Surrogate-model predictions

[surrogate r2SCAN+rVV10] antimony (0001) on top of Y4C5 (010): work of separation = 1.31 J/m²
[surrogate r2SCAN+rVV10] Ca3PN (110) on top of trigonal silica (01-11): work of separation = 1.91 J/m²
[surrogate r2SCAN+rVV10] Pm-3m CsPbBr3(100) on P-3m1 TiS2(0001): work of separation = 0.35 J/m²
[surrogate r2SCAN+rVV10] Nb3Te (100) on top of SrHg (100): work of separation = 2.08 J/m²
[surrogate r2SCAN+rVV10] Cu2ZnGeTe4 (001) on top of cesium bromide (100): work of separation = 0.3 J/m²
[surrogate r2SCAN+rVV10] LuRh2 (110) on top of indium tantalate (110) (remark: this method failed a lab check: work of separation): work of separation = 2.87 J/m²
[surrogate r2SCAN+rVV10] Ta2GaC (0001) on top of Sr3P2O8 (0001) (remark: this method failed a lab check: work of separation): work of separation = 0.48 J/m²
[surrogate r2SCAN+rVV10] film of nickel (111) on lead tungstate (001) (remark: this method failed a lab check: a work of adhesion's change between two substrates): work of separation = 0.96 J/m²
[surrogate r2SCAN+rVV10] film of sodium (110) on molybdenum disilicide (001) (remark: this method has passed no lab check, and failed one on pairs that react): work of separation = 1.45 J/m²
[surrogate r2SCAN+rVV10] tantalum diboride (10-12) on top of ruthenium aluminide (110): work of separation = 4.32 J/m²
[surrogate r2SCAN+rVV10] titanium aluminide (110) on top of zirconium ditelluride (0001): work of separation = 1.05 J/m²
[surrogate r2SCAN+rVV10] SrZn2As2 (0001) on top of lead sulfide (111): work of separation = 0.64 J/m²
[surrogate r2SCAN+rVV10] SiGe (110) on top of tantalum pentoxide (110): work of separation = 0.87 J/m²
[surrogate r2SCAN+rVV10] dimolybdenum nitride (001) on top of hafnium (10-10): work of separation = 4.23 J/m²
[surrogate r2SCAN+rVV10] P4/nmm LaSF(101) on P-3m1 CaZn2As2(10-11): work of separation = 0.7 J/m²
[surrogate r2SCAN+rVV10] copper germanide (100) on top of NbPd3 (101): work of separation = 3.42 J/m²
[surrogate r2SCAN+rVV10] PaIr3 (100) on top of Hf3Al3C5 (0001): work of separation = 4.67 J/m²
[surrogate r2SCAN+rVV10] Nb3B2 (100) on top of MgPd (110): work of separation = 2.8 J/m²
[surrogate r2SCAN+rVV10] film of platinum (111) on beryllium aluminate (101) (remark: this method failed a lab check: a work of adhesion's change between two substrates): work of separation = 1.43 J/m²
[surrogate r2SCAN+rVV10] Pnma NiGe(001) on R-3m B(01-12) (remark: this method failed a lab check: work of separation): work of separation = 2.67 J/m²
[surrogate r2SCAN+rVV10] P6/mmm NbAu2(11-20) on Fm-3m NdSe(100): work of separation = 2.08 J/m²
[surrogate r2SCAN+rVV10] P63/mmc Ru2B3(10-12) on Pnma PdSi(101): work of separation = 3.17 J/m²
[surrogate r2SCAN+rVV10] Na(110) on Ta2C(01−11) (anti-CdI2 structure) (remark: this method has passed no lab check, and failed one on pairs that react): work of separation = 1.28 J/m²
[surrogate r2SCAN+rVV10] cubic zinc sulfide (110) on top of zirconium diselenide (0001): work of separation = 0.21 J/m²